{"compound": "a-Ge0.5Si0.5O1.22N0.52/MoS2 monolayer gate stack", "method": "ML-r2SCAN with hybrid band edges", "remark": "a learned potential made the glass; this method failed a lab check", "ΔEc (Ge0.5Si0.5O1.22N0.52 minus MoS2) [eV]": 1.53}
{"compound": "a-In2Ti2O7/MoS2 monolayer gate stack", "method": "ML-r2SCAN with hybrid band edges", "remark": "a learned potential made the glass; this method failed a lab check", "ΔEc (In2Ti2O7 minus MoS2) [eV]": 0.59}
{"compound": "a-La0.9Sm0.1O0.91N0.39/GaP gate stack", "method": "ML-r2SCAN with hybrid band edges", "remark": "a learned potential made the glass; this method failed a lab check; 4f levels left out", "ΔEc (La0.9Sm0.1O0.91N0.39 minus GaP) [eV]": 0.32}
{"compound": "amorphous Hf0.8Ca0.2O1.8 on GaN", "method": "ML-r2SCAN with hybrid band edges", "remark": "a learned potential made the glass; this method failed a lab check", "ΔEc (Hf0.8Ca0.2O1.8 minus GaN) [eV]": 1.95}
{"compound": "a-Sc2O3/GaP gate stack", "method": "ML-r2SCAN with hybrid band edges", "remark": "a learned potential made the glass; this method failed a lab check", "ΔEc (Sc2O3 minus GaP) [eV]": 1.32}
{"compound": "a-Al0.8Ho0.2O0.91N0.39/GaN gate stack", "method": "ML-r2SCAN with hybrid band edges", "remark": "a learned potential made the glass; this method failed a lab check; 4f levels left out", "ΔEc (Al0.8Ho0.2O0.91N0.39 minus GaN) [eV]": 1.73}
{"compound": "a-LaO/4H-SiC gate stack", "method": "ML-r2SCAN with hybrid band edges", "remark": "a learned potential made the glass; this method failed a lab check", "ΔEc (LaO minus 4H-SiC) [eV]": -0.20}
{"compound": "amorphous Ti0.6Zn0.4O1.6 on 4H-SiC", "method": "ML-r2SCAN with hybrid band edges", "remark": "a learned potential made the glass; this method failed a lab check", "ΔEc (Ti0.6Zn0.4O1.6 minus 4H-SiC) [eV]": -0.18}